ML estimates for materials that may not exist (not first-principles results):

crystal, functional, remark, electron barrier [eV]
amorphous Sm0.7Ba0.3O1.35–silicon interface, ML-r²SCAN with hybrid band edges, a learned potential made the glass; this method failed a lab check; 4f levels left out, 1.3
amorphous Al2Si2O7–SiGe interface, ML-r²SCAN with hybrid band edges, a learned potential made the glass; this method failed a lab check, 3.0